Surrogate-model predictions

According to ML-predicted r2SCAN+rVV10, a film of TiSe2 (0001) on Ir (111) has a separation work of 1.43 J m-2.
According to ML-predicted r2SCAN+rVV10, a film of Ge2Sb2Te5 (0001) on Li2Se (111) has a separation work of 0.3 J m-2.
At the ML-predicted r2SCAN+rVV10 level, a film of HfH2 (101) on Na3AgO2 (001) (remark: this method failed a lab check: work of separation) shows a separation work of 0.85 J m-2.
At the ML-predicted r2SCAN+rVV10 level, a film of BaF2 (111) on cubic CuI (111)B shows a separation work of 0.24 J m-2.
At the ML-predicted r2SCAN+rVV10 level, R32 Ni3S2(10-11) on P4/mmm TiAlN2(001) [rock salt (100)] shows a separation work of 2.24 J m-2.
According to ML-predicted r2SCAN+rVV10, Fd-3m Ca2Ta2O7(100) on P4/nmm WO3(001) has a separation work of 0.97 J m-2.
At the ML-predicted r2SCAN+rVV10 level, F-43m AlSb(111)B on R3m MoS2(0001) shows a separation work of 0.27 J m-2.
According to ML-predicted r2SCAN+rVV10, Fm-3m K2O(110) on Fm-3m CaF2(110) has a separation work of 0.89 J m-2.
At the ML-predicted r2SCAN+rVV10 level, a film of ScGe (010) on CuInSe2 (110) (remark: this method failed a lab check: work of separation) shows a separation work of 1.36 J m-2.
According to ML-predicted r2SCAN+rVV10, a film of Be (0001) on Hf5Ge3 (0001) has a separation work of 2.74 J m-2.
At the ML-predicted r2SCAN+rVV10 level, a film of NbAs2 (001) on ScB2 (10-11) shows a separation work of 3.05 J m-2.
According to ML-predicted r2SCAN+rVV10, a film of LuMg (100) on Zr5Te4 (100) has a separation work of 1.31 J m-2.
According to ML-predicted r2SCAN+rVV10, a film of Ru (0001) on ScTe (10-10) has a separation work of 1.76 J m-2.
According to ML-predicted r2SCAN+rVV10, I4/mcm Fe2B(001) on P6222 TaGe2(10-11) has a separation work of 3.49 J m-2.
According to ML-predicted r2SCAN+rVV10, a film of CaCd2As2 (0001) on Cu2WS4 (001) has a separation work of 0.39 J m-2.
At the ML-predicted r2SCAN+rVV10 level, a film of cubic TaN (100) on SrCaSn (100) (remark: this method failed a lab check: work of separation) shows a separation work of 0.86 J m-2.